Values estimated by a neural network for real and hypothetical materials

ML-r²SCAN gives tetragonal AuMoGaHf (P4mm, tetragonal) a plasma frequency of 4.29 eV.
ML-r²SCAN predicts that Y2RhPtIn4 (Amm2) has a plasma frequency of 3.99 eV.
ML-r²SCAN predicts that orthorhombic Al9Ir3Sr2 (Cmcm, orthorhombic) has a plasma frequency of 3.10 eV.
ML-r²SCAN gives rhombohedral Zn2Cu15Sr2 (R-3m, rhombohedral) a plasma frequency of 4.91 eV.